formula & symmetry & theory & zero point energy [meV/atom] \\
\hline
triclinic CsBe$_2$(BO$_3$)F$_2$ & P$\bar{1}$ & ML-DFT (r2SCAN) & 97 \\
monoclinic Zr(C$_2$O$_4$)(OBa)$_2$ & C2/c & ML-DFT (r2SCAN) & 83 \\